Estimates for ideal, clean interfaces

ScS(100)/HfS₃(001) interface / ML-predicted r2SCAN+rVV10 (remark: this method failed a lab check: work of separation) / interfacial work of separation: 1.33 J/m²
ZrPtGe(001)/SrTiO₃(100) interface / ML-predicted r2SCAN+rVV10 (remark: this method failed a lab check: work of separation) / interfacial work of separation: 1.59 J/m²
Pm-3m BaNbO3(110) on P4/nmm PbBrF(001) / ML-predicted r2SCAN+rVV10 (remark: this method failed a lab check: work of separation) / interfacial work of separation: 0.47 J/m²
BaAg₅(11-21)/HfC(100) interface / ML-predicted r2SCAN+rVV10 / interfacial work of separation: 1.51 J/m²
CuTe(001)/SiC(111)B (F-43m) interface / ML-predicted r2SCAN+rVV10 (remark: this method failed a lab check: work of separation) / interfacial work of separation: 0.66 J/m²
TiAl(101)/CuAu₃(110) interface / ML-predicted r2SCAN+rVV10 / interfacial work of separation: 3.24 J/m²
NbB(010)/MgAg(100) interface / ML-predicted r2SCAN+rVV10 / interfacial work of separation: 3.54 J/m²
LaPd₃(110)/WN(10-12) interface / ML-predicted r2SCAN+rVV10 / interfacial work of separation: 3.79 J/m²
Cs(100)/Re(0001) interface / ML-predicted r2SCAN+rVV10 / interfacial work of separation: 0.91 J/m²
Pt₃Ge₂(100)/Co₂AlSi₂(0001) interface / ML-predicted r2SCAN+rVV10 / interfacial work of separation: 3.44 J/m²
CoGa₃(001)/RuO₂(110) interface / ML-predicted r2SCAN+rVV10 / interfacial work of separation: 2.37 J/m²
Pnnm CuSe2(101) on Fm-3m Co2MnAl(100) / ML-predicted r2SCAN+rVV10 / interfacial work of separation: 2.95 J/m²